Surrogate-model predictions

Compound  Space group  Case  Theory  Result
zinc-blende GaP  F-43m  Nb_Ga substitution beside C on the P site  estimated HSE06  neutral binding energy 1.63 eV
zinc-blende ZnTe  -  Re_Zn-V_Te complex  ML-estimated HSE06  association energy for Re_Zn(0) + v_Te(0) → Re_Zn–v_Te(0) 0.62 eV